ML-r2SCAN meta-GGA predicts that Pd₃Zn₃Al₂ (Cmcm) has a least unscreened plasma energy over polarisations of 5.25 eV.

ML-r2SCAN+rVV10 predicts that V₂Te₃ (R3̄m) has a least unscreened plasma energy over polarisations of 1.14 eV.

ML-r2SCAN meta-GGA gives Y₆Mg₃Al₂Ag₉ (R3m) a least unscreened plasma energy over polarisations of 2.86 eV.

ML-r2SCAN meta-GGA predicts that PtAgGa₂ (C2/m) has a least unscreened plasma energy over polarisations of 5.34 eV.

ML-r2SCAN meta-GGA gives MoNiNb₂ (P4/mmm) a least unscreened plasma energy over polarisations of 4.72 eV.

ML-r2SCAN+rVV10 gives La₄IrSeS₂ (P2/m) a least unscreened plasma energy over polarisations of 2.19 eV.

ML-r2SCAN meta-GGA gives Ti₂Rh₉Sb₆ (P6/mmm) a least unscreened plasma energy over polarisations of 1.86 eV.

ML-r2SCAN meta-GGA gives V₃Fe₃Sn₄ (Cm) a least unscreened plasma energy over polarisations of 1.59 eV.

ML-r2SCAN meta-GGA predicts that Al₃SnC₂ (P6₃/mmc) has a least unscreened plasma energy over polarisations of 1.65 eV.

ML-r2SCAN meta-GGA gives NbNi5P (P4/mmm) a least unscreened plasma energy over polarisations of 2.46 eV.

ML-r2SCAN meta-GGA gives Sm₂MgAl₂Pd₉ (P4/mmm) a least unscreened plasma energy over polarisations of 3.52 eV.

ML-r2SCAN meta-GGA gives ScRh₇Zn₅ (Imm2) a least unscreened plasma energy over polarisations of 2.89 eV.

ML-r2SCAN+rVV10 gives HgSn2As2 (C2/m) a least unscreened plasma energy over polarisations of 3.42 eV.

ML-r2SCAN meta-GGA gives As₅In (Cmmm) a least unscreened plasma energy over polarisations of 3.29 eV.

ML-r2SCAN meta-GGA predicts that La₃Os₂Ag₂Si₄ (Immm) has a least unscreened plasma energy over polarisations of 2.32 eV.

ML-r2SCAN meta-GGA predicts that Y₃Zr₆Ga₂₄Cu₅ (P4/mmm) has a least unscreened plasma energy over polarisations of 2.37 eV.

ML-r2SCAN meta-GGA gives SrPt5Al2 (Immm) a least unscreened plasma energy over polarisations of 3.99 eV.

ML-r2SCAN meta-GGA gives Zn8Ag3Ir2Au3 (P2/m) a least unscreened plasma energy over polarisations of 4.55 eV.

ML-r2SCAN meta-GGA predicts that Zr₁₆ScTa₇Si₈ (Cm) has a least unscreened plasma energy over polarisations of 1.83 eV.

ML-r2SCAN+rVV10 gives Sr₂Rh₄Bi₃Sb (P4̄m2) a least unscreened plasma energy over polarisations of 1.92 eV.

ML-r2SCAN meta-GGA predicts that Ti₄VC₄ (I4/m) has a least unscreened plasma energy over polarisations of 2.91 eV.

ML-r2SCAN meta-GGA gives MnAl₆Cr₃Ir₂ (F222) a least unscreened plasma energy over polarisations of 1.78 eV.

ML-r2SCAN meta-GGA gives Y₂AgGa₃ (Cm) a least unscreened plasma energy over polarisations of 3.03 eV.

ML-r2SCAN meta-GGA predicts that HfTa₄Cr₂Mo (P2/m) has a least unscreened plasma energy over polarisations of 3.23 eV.